Q: What does ML-r²SCAN+U give for CoPtLiO4 (P4_122)?
A: The predicted band-gap energy is 2.15 eV.

Task: estimate the ML-r²SCAN+rVV10 result for hexagonal CaAgP(10-10) with a tetragonal AgAlS2(101) overlayer (remark: this method failed a lab check).
Answer: ideal work of separation 1.40 J m⁻²

Task: estimate the ML-DFT (r2SCAN) result for the (010) surface of LiNaCuGe4O10 (P-1) (from the bulk band edges).
Answer: ionization potential (IP) 6.55 eV

Task: estimate the ML-DFT (r2SCAN) result for Au2Sr3N2 (P2_1/m).
Answer: predicted band-gap energy 0.00 eV